Crystal  Symmetry  Case  Functional  Remark  Result
triclinic MnGe$_{10}$H$_{8}$Se$_{2}$N$_{6}$O$_{4}$  P$\bar{1}$, No. 2  -  ML-r²SCAN+rVV10  without LO-TO splitting  ω$_{max}$(Γ) 3292 cm^-1
hexagonal V$_{3}$MnS$_{6}$  P6$_{3}$22, No. 182  neutral vanadium vacancy, V-rich  ML-r²SCAN  -  energy of formation 4.29 eV
trigonal In$_{5}$Mg$_{4}$HfCa$_{6}$  P$\bar{3}$1m, No. 162  -  ML-r²SCAN  -  plasma energy ħω_p 2.54 eV
(01$\bar{1}$2)-oriented rhombohedral RhTi$_{3}$Hf$_{2}$ surface  R$\bar{3}$m, No. 166  -  ML-r²SCAN  -  surface formation energy 2.14 J m⁻²
triclinic Te$_{18}$H$_{16}$Se$_{22}$  P$\bar{1}$, No. 2  -  ML-DD-RSH-CAM with r²SCAN's spin-orbit coupling  -  estimated electronic band gap 1.16 eV
K2Ag2HgCl6  C2/m  (001) surface  ML-r²SCAN+rVV10  -  surface formation energy 0.24 J m⁻²
rutile-type SiO$_{2}$ (110) with a NiAl (110) overlayer  -  -  ML-r²SCAN+rVV10  this method failed a lab check  ideal work of separation 0.91 J m⁻²
orthorhombic Cu$_{4}$Ga$_{7}$Al$_{8}$Be$_{21}$Mn$_{8}$  Amm2, No. 38  -  ML-r²SCAN  -  estimated electronic band gap 0.00 eV
Lu3Pt6Nb2  Im-3m  -  ML-r²SCAN  -  G 67 GPa
orthorhombic KP$_{4}$N$_{7}$  Pnma, No. 62  carbon atom occupying a nitrogen lattice site  an ML model of the study of a defect (r²SCAN, against HSE06's band edges)  further charges may be stable  energy of formation of the defect with the Fermi energy at the gap centre, in the growth limit that favours it 1.29 eV
trigonal Zn$_{2}$Ca$_{2}$O$_{2}$SeS  P3m1, No. 156  at 300 K  ML-r²SCAN  -  isotopically pure lattice thermal conductivity 5.7 W/(m K)
Na2MnF5  P-3  -  ML-r²SCAN+U  -  estimated electronic band gap 1.94 eV
a-Ag$_{14}$Ge$_{18}$Te$_{29}$Se$_{39}$  -  -  ML-r²SCAN+rVV10  a learned potential made the glass  formation energy -0.05 eV atom⁻¹
R-3c TeO3(01-12) on R-3m Sb2Te3(0001)  -  -  ML-r²SCAN+rVV10 with HSE06 band edges  -  valence band offset ΔE$_{v}$ (positive if lower in the substrate) -2.94 eV
orthorhombic MoLi$_{3}$O$_{3}$N  Pmn2$_{1}$, No. 31  -  ML-HSE  -  high-frequency dielectric constant ε$_{∞}$ 3.17
Cu(001) on ZrO2(111) (baddeleyite structure)  -  -  ML-r²SCAN+rVV10  this method failed a lab check  ideal work of separation 1.07 J m⁻²